Formula	Method	n-type barrier height [eV]
film of V(110) on LiYF4(112)	ML-r²SCAN+rVV10 with HSE06 band edges	3.50